tetragonal silver zinc tin sulfide (001) covered by orthorhombic calcium titanate (010), lattice match 2 was studied in ML-r²SCAN+rVV10 (remark: this method failed a lab check), where its interfacial work of separation equals 0.80 J/m2.
rhombohedral magnesium cyanamide (01-12) covered by tetragonal KGa$_{3}$(112) was studied in ML-r²SCAN+rVV10 (remark: this method failed a lab check), where its interfacial work of separation equals 0.42 J/m2.